Machine-learning estimates, not calculations

alpha-Al2O3 (R-3c), interstitial Co next to interstitial Na by estimated HSE06 => pairing energy for (Coᵢ–Naᵢ)⁰ from Coᵢ⁻ + Naᵢ⁺ (isolated defects minus complex) 1.09 eV
Si2N2O (Cmc21), Ge migration by the interstitial mechanism, orthorhombic, charge -2 by ML-predicted HSE06 => migration barrier 1 eV
polar orthorhombic hafnia (Pca2₁), Fe–vacancy pair moving on the Hf sublattice, q=0 by ML-r2SCAN => migration barrier 2.66 eV
diamond cubic silicon (Fd3̄m), nearest-neighbor Niᵢ–Ba_Si pair by ML-HSE06 (remark: shallow levels aren't counted) => (+/2+) double donor level above the valence band 0.12 eV
SiC (F-43m), N migration by the vacancy mechanism, 3C, on Si's site, paired with a vacancy of Si, charge 0 by estimated HSE06 => migration barrier 6.72 eV
zinc-blende ZnSe (F4̄3m), Ptᵢ diffusion, q=+1 by ML-r2SCAN => migration barrier 0.36 eV
C (Fd-3m), Mg on C's site next to interstitial Na by ML-predicted HSE06 (remark: shallow levels aren't counted) => (−/0) acceptor level above the valence band 2.24 eV
alpha-quartz GeO2 (P3121), Cu on Ge's site next to Ti on Ge's site by ML-estimated HSE06 (remark: shallow levels aren't counted) => (3−/2−) triple acceptor level above the valence band 4.1 eV